Values estimated by a neural network (not simulated directly):

crystal  symmetry  functional  remark  result
Ca2RhAl3  R-3m  ML-r2SCAN meta-GGA  -  plasma frequency 4.86 eV
ZrN(100)/InSe monolayer  -  ML-r2SCAN+rVV10 with HSE06 band edges  this method failed a lab check  electron barrier 0.26 eV